Throughout this document, values are a machine-learned model's estimates of what the named functional would produce, not calculations or measurements. Some random noise has been added.

With exchange and correlation described by ML-estimated DFT-HSE06, the binding energy E_b for neutral pair from neutral constituents (positive if bound) for interstitial Co next to interstitial Fe in hexagonal La2O3 (P-3m1) is 1.2 eV.
According to ML-estimated DFT-HSE06, the binding energy (positive if they attract) (between neutral defects) for Br replacing O paired with Mg replacing Ge in rutile GeO$_{2}$ (P4$_{2}$/mnm, #136) equals 4.1 eV.
ML-estimated DFT-HSE06 puts the binding energy of the complex (positive means attraction) for neutral pair from neutral constituents for Co on Ge's site next to La on Ge's site in rutile GeO2 (P42/mnm) at 0.8 eV.
For a system consisting of Bi on Se's site next to interstitial Ta in 2H-WSe2 (P63/mmc), the ML-estimated DFT-HSE06 complex binding energy for neutral defects (positive means attraction) is about 0.9 eV.
Using ML-estimated DFT-HSE06, we find that the pair binding energy (neutral defects, positive = bound) for a pair made of an interstitial sodium atom and an interstitial tantalum atom in anatase (TiO2) is 0.1 eV.
The ML-estimated DFT-HSE06 data give the binding energy (neutral pair relative to its separate neutral parts, positive if bound) for an extra lithium atom on the monolayer adjacent to fluorine occupying one S site in MoS₂ monolayer as 1.01 eV.
Our ML-estimated DFT-HSE06 estimate of the binding energy (positive if they attract) (between neutral defects) for the Zn_Ge–Pd_i center in rutile germanium dioxide is about 4.6 eV.
When a complex of an oxygen vacancy and iron on the yttrium site in cubic Y2O3 (#206) is treated with ML-estimated DFT-HSE06, the Eb for neutral pair from neutral constituents (energy cost of separating the pair) is about 1.91 eV.
Going by ML-estimated DFT-HSE06, the binding energy (positive if they attract) (between neutral defects) for the In-Sc pair (In_{Ga}–Sc_{Ga}) in gallium nitride (GaN) should be 1.1 eV.
Property: association energy (neutral defects, isolated defects minus complex); system: B on Zn's site next to Si on Se's site in cubic ZnSe; ML-estimated DFT-HSE06 value: 2.62 eV.
Entry for the niobium–vacancy complex (Nbᵢ–V_Sr) in tetragonal SrTiO₃ (#140): ML-estimated DFT-HSE06 complex binding energy (neutral pair from neutral constituents, energy released on pairing) = about 7.2 eV.
Going by ML-estimated DFT-HSE06, the binding energy of the complex (neutral defects, > 0 is attractive) for the Te-C pair (Te$_{O}$–C$_{Zr}$) in baddeleyite (zirconia) should be 1.9 eV.
Turning to a vacancy of Al next to interstitial Fe in rhombohedral LaAlO3 (R-3c), the ML-estimated DFT-HSE06 pair binding energy (neutral pair from neutral constituents, energy cost of separating the pair) amounts to about 8.6 eV.
As for the aluminum-titanium pair (Al_Si–Ti_Si) in hafnon (HfSiO4), the pair binding energy (neutral pair from neutral constituents, energy released on pairing) with ML-estimated DFT-HSE06 comes out at about 0.8 eV.
[ML-estimated DFT-HSE06] The binding energy (positive if they attract) (between neutral defects) for a H–P defect pair (H_O–P_O) in wurtzite beryllium oxide (P6_3mc, No. 186) is 0.49 eV.
The short answer is that the ML-estimated DFT-HSE06 association energy (neutral defects, > 0 is attractive) for the As-F pair (As_O–F_i) in alpha-quartz SiO2 is 2.52 eV.
The predicted binding energy (positive if they attract) (between neutral defects) for tellurium-site hydrogen complexed with an oxygen interstitial defect (H<sub>Te</sub>–O<sub>i</sub>) in cadmium telluride, using ML-estimated DFT-HSE06, is 2.4 eV.
Result for the La_Al-Te_O complex in corundum (alumina), ML-estimated DFT-HSE06 level, binding energy of the complex (neutral pair from neutral constituents, positive means attraction): 1.0 eV.
